A fitted model's guesses (not first-principles results).

crystal & space group & case & functional & remark & result \\
\hline
NaLiAg$_{2}$O$_{2}$ & I4/mmm & - & ML-DFT-r2SCAN & without LO-TO splitting & highest optical phonon frequency at Γ 564 cm-1 \\
YMg$_{2}$N$_{2}$ & P-3m1 & (0001) facet & ML-DFT-r2SCAN & - & vacuum work function 3.41 eV \\
Ti$_{3}$ZrAl$_{2}$ & P4/mmm & (001) facet & an ML model of the study of adsorption in HSE06 (starting from r2SCAN's structures) & - & E$_{ads}$(H) from HSE06 -1.07 eV \\
HfGeN$_{2}$ & Pna2$_{1}$ & (100) facet, from the bulk band edges & ML-DFT-HSE06 & - & valence band maximum below the vacuum level 4.91 eV \\
film of HfB$_{12}$(100) on YScO$_{3}$(001) & - & - & ML-r2SCAN+rVV10 & this method failed a lab check & work of interfacial separation 2.59 J/m2 \\
Hf2PtAl2B2 & P2/c & (021) surface & ML-DFT-r2SCAN & - & surface energy σ 2.17 J/m2 \\
Na0.5Ag0.5SbO3/KTaO3 on KTaO3(001) & - & - & an ML model of a dielectric-dependent hybrid + SOC & this method failed a lab check & band offset VBM(Na$_{0.5}$Ag$_{0.5}$SbO$_{3}$) − VBM(KTaO$_{3}$) 0.75 eV \\
amorphous (B$_{2}$O$_{3}$)$_{0.562}$(SiO$_{2}$)$_{0.266}$(HfO$_{2}$)$_{0.172}$ & - & - & ML-r2SCAN+rVV10 & a learned potential made the glass & modulus of elasticity in tension 40.5 GPa \\
ThC & Fm-3m & C migration by the vacancy mechanism, path: the easiest & ML-r2SCAN on a learned potential's paths & - & migration barrier E$_{m}$ 2.01 eV \\
Ba$_{3}$TaO$_{6}$ & C2/m & (010) facet & ML-DFT-r2SCAN & - & vacuum work function 4.52 eV \\
NaTiH$_{3}$ & P-1 & (001) facet, from the bulk band edges & ML-DFT-HSE06 & - & valence band maximum below the vacuum level 3.42 eV \\
amorphous Ni$_{72}$Ta$_{24}$W$_{4}$ (at.%) & - & - & ML-DFT-r2SCAN & a learned potential made the glass & ρ 12.42 g/cm3 \\
Co$_{3}$Pd$_{2}$ & R-3m & (01-12) facet & ML-DFT-r2SCAN & - & surface energy σ 1.79 J/m2 \\
TmZnCu & Cmme & - & ML-DFT-r2SCAN & - & ħω_p 4.51 eV \\
Te in the Ni matrix (T = 550 K) & - & - & ML-DFT-r2SCAN & - & GB segregation free energy -0.93 eV \\
YAs/CdSe(10-10) interface & - & - & ML-DFT-r2SCAN & - & interfacial energy σ -0.41 J/m2 \\
Sr$_{5}$Si$_{3}$O$_{11}$ & P-1 & - & ML-DFT-r2SCAN & without LO-TO splitting & highest optical phonon frequency at Γ 1027 cm-1 \\
Na8Te2Se5O5 & I41/amd & - & ML-DFT-HSE06 & - & high-frequency dielectric constant 4.34 \\
SrLiVO4 & Pnma & - & ML-DFT-HSE06 & - & predicted bandgap energy 5.42 eV \\
LaRhPd$_{2}$ & Cmmm & - & ML-DFT-r2SCAN & - & ħω_p 4.22 eV \\
junction between CdMgS (Cd fraction 0.6875) and InP, coherently strained to (001)-oriented In$_{0.375}$Ga$_{0.625}$As & - & - & ML-HSE06 + SOC & this method failed a lab check & band offset VBM(Cd$_{0.6875}$Mg$_{0.3125}$S) − VBM(InP) -1.21 eV \\
ScAsO4 & I41/amd & (100) surface, from the bulk band edges & ML-DFT-r2SCAN & - & valence band maximum below the vacuum level 8.44 eV \\
MnV2Ga2MoO11 & Cmmm & - & ML-r2SCAN+U & - & G 99 GPa \\
amorphous S19Ge8Te73 & - & - & ML-r2SCAN+D3 & a learned potential made the glass & formation energy E$_{f}$ 0.06 eV atom⁻¹ \\